Zr₅As₂Se₄ in R3̄m, #166 was studied in ML-r2SCAN+D4, where its estimated E_g equals 0.00 eV.

C₁₃H₁₇NO₂S in P1̄, #2 was studied in ML-HSE06, where its estimated E_g equals 4.50 eV.

the NiTc₃O₈ (112̄3) surface in R3̄m, #166 was studied in ML-BEEF-vdW, on RPBE's structures, where its BEEF-vdW hydrogen adsorption energy E_ads equals -0.70 eV.

Within ML-r2SCAN with HSE06 band edges, chlorine substituting for oxygen in Ca₂TiO₄ in Pnma, #62 (remark: further charges may be stable) is found to have a (+/0) level relative to the valence band maximum of 4.31 eV.

SrAg₄Fe in F4̄3m, #216 was studied in ML-r²SCAN, where its plasma frequency ω_p equals 3.36 eV.

amorphous Al0.6Ga0.4O1.5 on 4H-SiC was studied in ML-r2SCAN with hybrid band edges (remark: a learned potential made the glass; this method failed a lab check), where its conduction band discontinuity (Al₀.₆Ga₀.₄O₁.₅ minus 4H-SiC) equals -0.03 eV.

Within ML-r²SCAN, a stack with a mixed oxide of uranium (75%) and titanium (25%) between amorphous SiO₂ and amorphous HfO₂ (remark: a learned potential made the glass; this method failed a lab check; the HfO2 is largely crystalline) is found to have a gate threshold voltage shift of -0.231 V.

the TiMnTa₂ (221) surface in Fm3̄m, #225 was studied in ML-r²SCAN, where its work function equals 3.87 eV.

Y₃Al₅O₁₂ in P6₂, #171 was studied in ML-r2SCAN, quasi-harmonic to first order, where its mean linear thermal expansion coefficient at 300 K from r2SCAN equals 6.0 10⁻⁶/K.

A dilute Pd impurity in Al in P6₃/mmc, #194 was studied in ML-r²SCAN, where its impurity solution energy relative to its pure element equals -1.43 eV.

Y₄In₂IrPt₈ in P4/mmm, #123 was studied in ML-r²SCAN, where its rigidity modulus equals 56 GPa.

Within an ML model of the study of a defect (r2SCAN+rVV10, against HSE06's band edges, with one trapped carrier's self-interaction removed), sodium substituting for magnesium in ordered Mg₀.₅Cd₀.₅Se in P4̄m2, #115 (remark: further charges may be stable) is found to have a defect formation energy at mid-gap under the most favorable growth conditions of 0.65 eV.

monoclinic Bi₂Se₃O₁₀(110) grown on cubic Ge(111), fit 3 was studied in ML-r2SCAN+rVV10 with HSE06 band edges, where its band offset VBM(Bi₂Se₃O₁₀) − VBM(Ge) equals -3.49 eV.

Within ML-HSE06 + spin-orbit coupling, an In₀.₆₈₇₅Ga₀.₃₁₂₅As/InSb heterostructure, coherently strained to (110)-oriented In₀.₁₂₅Al₀.₈₇₅As (remark: this method failed a lab check) is found to have a band offset VBM(In₀.₆₈₇₅Ga₀.₃₁₂₅As) − VBM(InSb) of -1.18 eV.

Within ML-r²SCAN, the CaHfO₃ (100) surface in I4/mcm, #140 is found to have a VBM depth below vacuum of 6.21 eV.

Y4Cu2O9 in P-421c was studied in ML-r2SCAN+U (remark: without LO-TO splitting), where its highest-frequency Γ mode without LO–TO splitting equals 693 cm-1.

KBr in Fm3̄m, #225 was studied in ML-r2SCAN+rVV10, where its m_h equals 2.71 m_0.

amorphous Ge16Se59W25 was studied in ML-r²SCAN (remark: a learned potential made the glass), where its static k value equals 11.9.

the ML HfSe₂/Nb(100) interface was studied in ML-r2SCAN+rVV10 with HSE06 band edges (remark: this method failed a lab check), where its φ_Bn equals 0.33 eV.

Within ML-r²SCAN, K3NdSb2O6 in P-3 is found to have a m_e* of 1.04 m_0.

Within ML-r²SCAN, YMg₆Ag₂Pt₅ in I4/mmm, #139 is found to have an estimated E_g of 0.00 eV.

amorphous Ta₂O₅–La₂O₃ (51 mol% Ta₂O₅, 49 mol% La₂O₃) was studied in ML-r2SCAN+rVV10 (remark: a learned potential made the glass), where its formation energy per atom (E_form) equals -3.45 eV atom⁻¹.

Chromium substituting for aluminum in Bi₃Al₅O₁₂ in Ia3̄d, #230 was studied in ML-r2SCAN with HSE06 band edges (remark: further charges may be stable), where its (+/0) level relative to the valence band maximum equals 2.46 eV.

Within ML-r2SCAN+rVV10, the AuF₂ (111) surface in Cmce, #64 is found to have a specific surface energy of 0.42 J m⁻².

Within ML-r²SCAN, MgAl2B28 in Cmcm (at 300 K) is found to have a k_L (no isotope scattering) of 10.5 W/m·K.

Within ML-r²SCAN, amorphous Ga85Y15 oxide (remark: a learned potential made the glass) is found to have an estimated E_g (with band tails) of 3.34 eV.

YHfSb in I4/mmm was studied in ML-PBEsol, where its rigidity modulus equals 43.9 GPa.

Within an ML model of a dielectric-dependent hybrid + spin-orbit coupling, a PbHfO₃/Sr₀.₅Ca₀.₅HfO₃ heterostructure, coherently strained to (001)-oriented K₀.₅Na₀.₅TaO₃ (remark: this method failed a lab check) is found to have a band offset CBM(Sr₀.₅Ca₀.₅HfO₃) − CBM(PbHfO₃) of 2.31 eV.

Within ML-HSE06, the Rb₂LiNbS₄ (111) surface in Fddd, #70 (from the bulk band edges) is found to have a VBM depth below vacuum of 5.31 eV.

Within ML-HSE06 + spin-orbit coupling, an In₀.₈₁₂₅Ga₀.₁₈₇₅As/Zn₀.₃₇₅Mg₀.₆₂₅S heterostructure, coherently strained to (001)-oriented GaAs (remark: this method failed a lab check) is found to have a band offset VBM(In₀.₈₁₂₅Ga₀.₁₈₇₅As) − VBM(Zn₀.₃₇₅Mg₀.₆₂₅S) of 2.28 eV.

Sr3Al5CdIn3 in P-31m was studied in ML-r²SCAN, where its mean linear CTE at 300 K equals 16.7 10⁻⁶/K.

Within ML-r²SCAN, the ZnO(0001)–ScGe interface is found to have an energy per unit interface area of -5.43 J m⁻².